an ML model of a learned potential gives glassy Al2O3-SiO2-Sc2O3 (molar ratio 37.1:48.5:14.4) a mass density (ρ) of 2.81 g/cc. an ML model of a learned potential predicts that glassy Se64As36 has a mass density (ρ) of 4.23 g/cc. an ML model of a learned potential gives glassy Si37Te34Se26Ge3 a mass density (ρ) of 3.73 g/cc. an ML model of a learned potential gives amorphous Sb14Te86 a mass density (ρ) of 6.05 g/cc. an ML model of a learned potential gives amorphous Sb21Si9Ge10Te60 a mass density (ρ) of 5.38 g/cc. an ML model of a learned potential predicts that amorphous As95Ti5 oxynitride with 32% N has a mass density (ρ) of 4.01 g/cc. an ML model of a learned potential predicts that glassy Se63Sb13Te13Ga11 has a mass density (ρ) of 4.93 g/cc. an ML model of a learned potential gives glassy Si0.45Al0.29Sc0.2Y0.06O1.39N0.23 a mass density (ρ) of 3.01 g/cc. an ML model of a learned potential predicts that glassy Si0.48Mg0.24Ta0.2Al0.08O0.91N0.61 has a mass density (ρ) of 4.21 g/cc. an ML model of a learned potential gives amorphous La46Si34Sc20 oxide a mass density (ρ) of 4.73 g/cc. an ML model of a learned potential gives glassy SiO2-TiO2-Al2O3-MgO (molar ratio 68.1:19.5:8.1:4.3) a mass density (ρ) of 2.44 g/cc. an ML model of a learned potential gives glassy Si0.7Ta0.19Y0.11O1.38N0.44 a mass density (ρ) of 3.88 g/cc. an ML model of a learned potential gives glassy Si0.71La0.29O1.03N0.55 a mass density (ρ) of 3.96 g/cc. an ML model of a learned potential gives glassy Te62Sb24Ge7Si7 a mass density (ρ) of 5.52 g/cc. an ML model of a learned potential gives glassy Se50Ge24S14Sb12 a mass density (ρ) of 4.12 g/cc. an ML model of a learned potential gives glassy Te66Sb16Se14Ge4 a mass density (ρ) of 5.70 g/cc.